Surrogate-model predictions

## diamond cubic Si (Fd-3m), Pd on Si's site next to Te on Si's site
ML-predicted HSE06 results
binding energy (positive if they attract) (between neutral defects): 1.65 eV

## beta-Ga2O3 (C2/m), vacancy of O next to interstitial Ga
ML-predicted HSE06 results
binding energy (positive if they attract) (Fermi level at the conduction band's bottom): 1.13 eV

## cubic diamond (C), Crᵢ-P_C
ML-HSE06 results
binding energy (positive if they attract) (P_C(+1) + Cr_i(0) → P_C–Cr_i(+1)): 1.01 eV

## wurtzite GaN (P63mc), Mo on Ga's site next to Zn on Ga's site
ML-HSE06 results
binding energy (positive if they attract) (Mo_Ga(+1) + Zn_Ga(-1) → Mo_Ga–Zn_Ga(0)): 0.59 eV

## 2H-WS₂ (P6₃/mmc), Sr_W-Ba_W
surrogate HSE06 results
binding energy (positive if they attract) (Ba_W(0) + Sr_W(0) → Ba_W–Sr_W(0)): 2.28 eV

## alpha-quartz SiO₂, Fᵢ-Nb_Si
ML-HSE06 results
binding energy (positive if they attract) (Fermi level at the conduction band's bottom): -0.03 eV

## wurtzite ZnO (P63mc), N on O's site next to Y on Zn's site
ML-HSE06 results
binding energy (positive if they attract) (N_O(0) + Y_Zn(+1) → N_O–Y_Zn(+1)): 0.1 eV

## bixbyite In₂O₃ (Ia-3), Va_In-Na_In
estimated HSE06 results
binding energy (positive if they attract) (Fermi level at mid-gap): 1.21 eV

## CaF₂ (Fm-3m), Se_F-In_Ca
ML-predicted HSE06 results
binding energy (positive if they attract) (Fermi level at the conduction band's bottom): 0.34 eV

## c-BN, Fᵢ-Ni_B
surrogate HSE06 results
binding energy (positive if they attract) (Ni_B(-2) + F_i(-1) → Ni_B–F_i(-3)): -0.26 eV

## α-Ge, Pt_Ge-C_Ge
ML-estimated HSE06 results
binding energy (positive if they attract) (between neutral defects): 0.45 eV

## monoclinic HfO2 (P21/c), Sc on Hf's site next to interstitial vanadium (V, which isn't a vacancy)
ML-predicted HSE06 results
binding energy (positive if they attract) (Sc_Hf(-1) + vanadium_i(+1) → Sc_Hf–vanadium_i(0)): 0.58 eV

## 2H-WSe2 (P63/mmc), Te on Se's site next to interstitial O
ML-estimated HSE06 results
binding energy (positive if they attract) (between neutral defects): 0.05 eV

## InGaZnO4 (P2/m), Ga on Zn's site next to Re on Ga's site, an ordered alloy
estimated HSE06 results
binding energy (positive if they attract) (between neutral defects): 0.12 eV

## HfZrO₄ (Pc), Hᵢ-Ca_Hf, modeled as an ordered alloy
surrogate HSE06 results
binding energy (positive if they attract) (Ca_Hf(0) + H_i(+1) → Ca_Hf–H_i(+1)): 0.32 eV

## monoclinic ZrO₂ (P2₁/c), Zn_Zr-As_Zr
ML-predicted HSE06 results
binding energy (positive if they attract) (As_Zr(+1) + Zn_Zr(0) → As_Zr–Zn_Zr(+1)): 0.64 eV

## zincblende InP (F-43m), Crᵢ-Va_In
surrogate HSE06 results
binding energy (positive if they attract) (Fermi level at the valence band's top): 1.44 eV

## α-Al2O3 (R-3c), P on O's site next to S on O's site
estimated HSE06 results
binding energy (positive if they attract) (P_O(+3) + S_O(+2) → P_O–S_O(+5)): 0.51 eV

## anatase (TiO₂), Va_O-Fe_Ti
surrogate HSE06 results
binding energy (positive if they attract) (Fe_Ti(-1) + v_O(+2) → Fe_Ti–v_O(+1)): 0.33 eV

## 4H-SiC, Sr_Si-Mg_Si
surrogate HSE06 results
binding energy (positive if they attract) (between neutral defects): 1.19 eV

## rutile tin dioxide (#136), defect pair of a Ca-on-Sn substitution and a Re-on-Sn substitution
ML-HSE06 results
binding energy (positive if they attract) (between neutral defects): 5.18 eV

## zircon-type HfSiO₄, Va_Si-Sr_Si
surrogate HSE06 results
binding energy (positive if they attract) (Sr_Si(-2) + v_Si(0) → Sr_Si–v_Si(-2)): 1.97 eV

## MgO (Fm-3m), Ge on Mg's site next to Li on Mg's site
ML-predicted HSE06 results
binding energy (positive if they attract) (Fermi level at the conduction band's bottom): -0.67 eV

## wurtzite AlN (P6₃mc), Mn_Al-Mn_Al
ML-predicted HSE06 results
binding energy (positive if they attract) (Fermi level at mid-gap): -0.06 eV

## zinc-blende GaSb (F-43m), Ti on Ga's site next to interstitial H
surrogate HSE06 results
binding energy (positive if they attract) (Ti_Ga(+1) + H_i(+1) → Ti_Ga–H_i(+2)): -0.12 eV

## bromellite (BeO), Hf_Be-B_Be
ML-predicted HSE06 results
binding energy (positive if they attract) (B_Be(+1) + Hf_Be(0) → B_Be–Hf_Be(+1)): 1.47 eV

## cubic BAs (F-43m), interstitial Na next to interstitial vanadium (V, which isn't a vacancy)
estimated HSE06 results
binding energy (positive if they attract) (Na_i(+1) + vanadium_i(+1) → Na_i–vanadium_i(+2)): -0.12 eV

## zincblende GaAs (F-43m), Feᵢ-La_Ga
ML-HSE06 results
binding energy (positive if they attract) (between neutral defects): 0.17 eV

## zincblende AlAs, Alᵢ-I_As
estimated HSE06 results
binding energy (positive if they attract) (Fermi level at mid-gap): -0.66 eV

## C-type Y₂O₃, Va_Y-Sr_Y
estimated HSE06 results
binding energy (positive if they attract) (Fermi level at the conduction band's bottom): -0.69 eV